Predictions of a model fitted to DFT.

formula  method  remark  electron barrier from the first layer into the second [eV]
Al₀.₀₆₂₅Ga₀.₉₃₇₅As₀.₃₁₂₅P₀.₆₈₇₅/Ga₀.₅In₀.₅P heterojunction on a (001) GaAs₀.₅P₀.₅ substrate  ML-HSE06 with spin–orbit coupling  this method failed a lab check  0.0
Ge₀.₁₅₆₂₅Si₀.₈₄₃₇₅/AlSb₀.₀₆₂₅As₀.₉₃₇₅ heterojunction on a (001) GaAs substrate  ML-HSE06 with spin–orbit coupling  this method failed a lab check  0.5
Al₀.₆₈₇₅In₀.₃₁₂₅N/Ga₀.₈₁₂₅Al₀.₁₈₇₅N heterojunction on a (0001) GaN substrate  ML-HSE06 with spin–orbit coupling  this method failed a lab check  0.4
In0.0625Al0.1875Ga0.75As0.1875Sb0.8125/In0.6875Al0.3125As on Al0.1875Ga0.8125Sb(001)  ML-HSE06 with spin–orbit coupling  this method failed a lab check  -0.4
In₀.₆₈₇₅Al₀.₂₅Ga₀.₀₆₂₅As₀.₅₆₂₅P₀.₄₃₇₅/Al₀.₆₂₅In₀.₃₇₅As heterojunction on a (110) InP substrate  ML-HSE06 with spin–orbit coupling  this method failed a lab check  0.3
Al₀.₈₁₂₅In₀.₁₈₇₅N/ZnO heterojunction on a (0001) ZnO substrate  ML-HSE06 with spin–orbit coupling  this method failed a lab check  -0.7
Al₀.₆₂₅In₀.₃₇₅P/In₀.₂₅Ga₀.₇₅As₀.₄₃₇₅P₀.₅₆₂₅ heterojunction on a (001) GaAs substrate  ML-HSE06 with spin–orbit coupling  this method failed a lab check  0.0
Al₀.₅In₀.₅P/In₀.₂₅Al₀.₃₇₅Ga₀.₃₇₅As heterojunction on a (110) InP substrate  ML-HSE06 with spin–orbit coupling  this method failed a lab check  -0.2
GaAs/Ga₀.₇₅In₀.₂₅P heterojunction on a (001) GaP substrate  ML-HSE06 with spin–orbit coupling  this method failed a lab check  0.0
MgTe₀.₄₃₇₅S₀.₅₆₂₅/In₀.₃₇₅Al₀.₆₂₅As₀.₆₈₇₅Sb₀.₃₁₂₅ heterojunction on a (001) InP substrate  ML-HSE06 with spin–orbit coupling  this method failed a lab check  -0.4
ZnS/ZnTe₀.₁₈₇₅S₀.₈₁₂₅ heterojunction on a (110) ZnSe substrate  ML-HSE06 with spin–orbit coupling  this method failed a lab check  0.0
Ge/Al₀.₃₇₅In₀.₆₂₅P heterojunction on a (001) GaAs substrate  ML-HSE06 with spin–orbit coupling  this method failed a lab check  0.3
Al0.6875Ga0.3125Sb/In0.25Al0.375Ga0.375Sb on GaSb(001)  ML-HSE06 with spin–orbit coupling  this method failed a lab check  -0.2
Ga₀.₀₆₂₅In₀.₉₃₇₅Sb/InSb₀.₈₇₅P₀.₁₂₅ heterojunction on a (110) CdS₀.₁₈₇₅Te₀.₈₁₂₅ substrate  ML-HSE06 with spin–orbit coupling  this method failed a lab check  -0.1
Ga₀.₁₂₅Al₀.₈₇₅As/ZnTe₀.₁₈₇₅S₀.₈₁₂₅ heterojunction on a (110) Hg₀.₀₆₂₅Zn₀.₉₃₇₅S substrate  ML-HSE06 with spin–orbit coupling  this method failed a lab check  0.4
In0.625Al0.25Ga0.125As/Al0.5625Ga0.4375As0.4375Sb0.5625 on InP(001)  ML-HSE06 with spin–orbit coupling  this method failed a lab check  0.9
Hg0.625Mg0.375Te/CdTe on In0.75Ga0.25Sb(001)  ML-HSE06 with spin–orbit coupling  this method failed a lab check  0.4
CdTe/Al₀.₁₂₅In₀.₈₇₅Sb heterojunction on a (001) CdTe substrate  ML-HSE06 with spin–orbit coupling  this method failed a lab check  -0.3
In₀.₅₆₂₅Ga₀.₄₃₇₅As₀.₀₆₂₅Sb₀.₉₃₇₅/Ga₀.₅₆₂₅Al₀.₄₃₇₅Sb heterojunction on a (001) In₀.₆₂₅Al₀.₃₇₅As₀.₄₃₇₅P₀.₅₆₂₅ substrate  ML-HSE06 with spin–orbit coupling  this method failed a lab check  0.3
Ga₀.₇₅In₀.₂₅As/In₀.₁₈₇₅Al₀.₈₁₂₅As₀.₇₅Sb₀.₂₅ heterojunction on a (001) InP substrate  ML-HSE06 with spin–orbit coupling  this method failed a lab check  0.8
GaSb/Ga₀.₉₃₇₅Al₀.₀₆₂₅N heterojunction on a (0001) GaN substrate  ML-HSE06 with spin–orbit coupling  this method failed a lab check  0.2
In₀.₁₈₇₅Ga₀.₈₁₂₅P₀.₈₁₂₅Sb₀.₁₈₇₅/In₀.₃₇₅Ga₀.₆₂₅As₀.₃₇₅P₀.₆₂₅ heterojunction on a (001) In₀.₃₇₅Ga₀.₆₂₅As substrate  ML-HSE06 with spin–orbit coupling  this method failed a lab check  -0.2
Al₀.₇₅Ga₀.₂₅As₀.₈₁₂₅P₀.₁₈₇₅/In₀.₁₈₇₅Al₀.₂₅Ga₀.₅₆₂₅As₀.₇₅Sb₀.₂₅ heterojunction on a (001) GaAs substrate  ML-HSE06 with spin–orbit coupling  this method failed a lab check  0.0
GaSb₀.₇₅P₀.₂₅/Al₀.₀₆₂₅Ga₀.₉₃₇₅P₀.₆₈₇₅Sb₀.₃₁₂₅ heterojunction on a (001) In₀.₃₇₅Ga₀.₆₂₅As substrate  ML-HSE06 with spin–orbit coupling  this method failed a lab check  -0.1
In0.5625Al0.4375As/ZnS0.5Se0.3125Te0.1875 on InP(001)  ML-HSE06 with spin–orbit coupling  this method failed a lab check  0.2
In₀.₅₆₂₅Ga₀.₄₃₇₅As₀.₅P₀.₅/GaP₀.₆₂₅As₀.₃₇₅ heterojunction on a (001) GaAs substrate  ML-HSE06 with spin–orbit coupling  this method failed a lab check  0.4
Zn0.5Cd0.5Se/AlAs on GaAs(001)  ML-HSE06 with spin–orbit coupling  this method failed a lab check  0.6
Al0.25Ga0.75As0.8125P0.1875/In0.125Al0.875As0.8125P0.1875 on AlAs0.25P0.75(001)  ML-HSE06 with spin–orbit coupling  this method failed a lab check  -0.4
Hg₀.₃₁₂₅Cd₀.₂₅Mg₀.₄₃₇₅S₀.₆₈₇₅Se₀.₃₁₂₅/Al₀.₆₈₇₅In₀.₃₁₂₅As heterojunction on a (001) Al₀.₆₂₅Ga₀.₃₇₅Sb substrate  ML-HSE06 with spin–orbit coupling  this method failed a lab check  0.6
MgSe₀.₈₇₅S₀.₁₂₅/In₀.₁₈₇₅Al₀.₅₆₂₅Ga₀.₂₅As₀.₈₇₅Sb₀.₁₂₅ heterojunction on a (001) CdSe substrate  ML-HSE06 with spin–orbit coupling  this method failed a lab check  -0.4
Ga₀.₈₁₂₅In₀.₁₈₇₅Sb/Hg₀.₄₃₇₅Cd₀.₅₆₂₅S₀.₅₆₂₅Se₀.₄₃₇₅ heterojunction on a (001) GaSb substrate  ML-HSE06 with spin–orbit coupling  this method failed a lab check  -0.8
AlP₀.₆₂₅As₀.₃₇₅/Ga₀.₆₈₇₅In₀.₃₁₂₅As heterojunction on a (001) GaP substrate  ML-HSE06 with spin–orbit coupling  this method failed a lab check  0.1